{"compound": "amorphous Hf61Al21Sc18 oxynitride with 50% N", "method": "ML-r²SCAN+rVV10", "remark": "a learned potential made the glass", "mass per unit volume [g/cm3]": 7.85}
{"compound": "non-crystalline (Nb2O5)0.468(SiO2)0.413(La2O3)0.119", "method": "ML-r²SCAN+rVV10", "remark": "a learned potential made the glass", "mass per unit volume [g/cm3]": 4.20}
{"compound": "non-crystalline (SiO2)0.802(K2O)0.132(Al2O3)0.066", "method": "ML-r²SCAN+rVV10", "remark": "a learned potential made the glass", "mass per unit volume [g/cm3]": 2.25}
{"compound": "amorphous W33Y23Si23B21 oxide", "method": "ML-r²SCAN+rVV10", "remark": "a learned potential made the glass", "mass per unit volume [g/cm3]": 4.46}
{"compound": "non-crystalline Ge28As40S32 (at.%)", "method": "ML-r²SCAN+rVV10", "remark": "a learned potential made the glass", "mass per unit volume [g/cm3]": 3.97}
{"compound": "non-crystalline In23Ge43Te34 (at.%)", "method": "ML-r²SCAN+rVV10", "remark": "a learned potential made the glass", "mass per unit volume [g/cm3]": 5.75}
{"compound": "amorphous Hf46Mg31Si23 oxynitride with 11% N", "method": "ML-r²SCAN+rVV10", "remark": "a learned potential made the glass", "mass per unit volume [g/cm3]": 6.39}
{"compound": "amorphous W11As18Se71", "method": "ML-r²SCAN+rVV10", "remark": "a learned potential made the glass", "mass per unit volume [g/cm3]": 4.73}
{"compound": "amorphous Co25Hf45B30", "method": "ML-r2SCAN", "remark": "a learned potential made the glass", "mass per unit volume [g/cm3]": 11.91}
{"compound": "non-crystalline Ge43Te44S13 (at.%)", "method": "ML-r²SCAN+rVV10", "remark": "a learned potential made the glass", "mass per unit volume [g/cm3]": 5.06}
{"compound": "non-crystalline Ti9As13Sb56S22 (at.%)", "method": "ML-r²SCAN+rVV10", "remark": "a learned potential made the glass", "mass per unit volume [g/cm3]": 5.21}
{"compound": "non-crystalline Fe8Se20S72 (at.%)", "method": "ML-r²SCAN+rVV10", "remark": "a learned potential made the glass", "mass per unit volume [g/cm3]": 2.69}
{"compound": "amorphous Si60Al25Ca15 oxynitride with 24% N", "method": "ML-r²SCAN+rVV10", "remark": "a learned potential made the glass", "mass per unit volume [g/cm3]": 2.75}
{"compound": "non-crystalline Si0.78Ba0.18Mg0.04O0.548N0.822", "method": "ML-r²SCAN+rVV10", "remark": "a learned potential made the glass", "mass per unit volume [g/cm3]": 3.46}
{"compound": "amorphous Si84Ca16 oxynitride with 59% N", "method": "ML-r²SCAN+rVV10", "remark": "a learned potential made the glass", "mass per unit volume [g/cm3]": 2.84}
{"compound": "non-crystalline Sn17Ge10As17Se56 (at.%)", "method": "ML-r²SCAN+rVV10", "remark": "a learned potential made the glass", "mass per unit volume [g/cm3]": 4.85}